Output of a DFT surrogate

When Ba0.5Ca0.5Zr0.5Hf0.5O3/Ba0.5Pb0.5HfO3 on KTa0.5Nb0.5O3(001) is calculated with an ML model of a dielectric-dependent hybrid + SOC (remark: this method failed a lab check), the conduction band offset of Ba0.5Pb0.5HfO3 with respect to Ba0.5Ca0.5Zr0.5Hf0.5O3 is -1.0 eV.

We ran an ML model of a dielectric-dependent hybrid + SOC on SrZrO3/PbTiO3 on Sr0.5Pb0.5Hf0.75Ti0.25O3(001) (remark: this method failed a lab check) and found that its conduction band offset of PbTiO3 with respect to SrZrO3 is -2.0 eV.